Estimated by a model fitted to DFT

[ML-predicted hybrid DFT (HSE06)] tetragonal SrTiO3 (space group I4/mcm), Be on Ti's site next to interstitial Ni: binding energy of the complex (EF = Ev + Eg/2, positive = bound) = 0.89 eV
[ML-predicted hybrid DFT (HSE06)] rhombohedral LaAlO3 (space group R-3c), Sr on La's site next to Zn on Al's site: binding energy of the complex (Sr(La)^{-1} + Zn(Al)^{-1} ⇌ (Sr(La)-Zn(Al))^{-2}, positive = bound) = -0.15 eV
[ML-hybrid DFT (HSE06)] quartz (silica) (space group P3221), complex formed by a sulfur dopant on an oxygen site and a hafnium dopant on a silicon site: binding energy of the complex (neutral defects, positive = bound) = 0.08 eV
[ML-estimated hybrid DFT (HSE06)] m-zirconium dioxide, complex formed by a gallium dopant on an oxygen site and a barium dopant on a zirconium site: binding energy of the complex (Ba(Zr)^{-2} + Ga(O)^{+5} ⇌ (Ba(Zr)-Ga(O))^{+3}, positive = bound) = 3.16 eV